Estimates for ideal, clean interfaces

| formula | method | remark | result |
|---|---|---|---|
| MgI2(0001) deposited on AlSb(111)A | ML-estimated r2SCAN+rVV10 | - | work of interfacial separation 0.24 J/m² |
| P4/mmm PdHg(110) on C2/m NbAs2(001) | ML-estimated r2SCAN+rVV10 | - | work of interfacial separation 2.05 J/m² |
| P4/nmm TaMoN(001) on Cmc21 Ag2GeS3(010) | ML-estimated r2SCAN+rVV10 | this method failed a lab check: work of separation | work of interfacial separation 1.59 J/m² |
| cubic CdSe(110) deposited on ScNbO4(110) | ML-estimated r2SCAN+rVV10 | - | work of interfacial separation 0.45 J/m² |
| Th(111) deposited on Ta2C(0001) | ML-estimated r2SCAN+rVV10 | - | work of interfacial separation 3.5 J/m² |
| Al3Sc(111) coating on B-terminated TaB2(0001) (aluminium diboride structure) | ML-estimated r2SCAN+rVV10 | this method has passed no lab check, and failed one on pairs that react | work of separation (WoS) 2.82 J/m² |
| Pnma PtSi(101) on Fm-3m KBr(110) | ML-estimated r2SCAN+rVV10 | this method failed a lab check: work of separation | work of interfacial separation 0.47 J/m² |
| SrMg(100) deposited on AgGaSe2(101) | ML-estimated r2SCAN+rVV10 | this method failed a lab check: work of separation | work of interfacial separation 1.77 J/m² |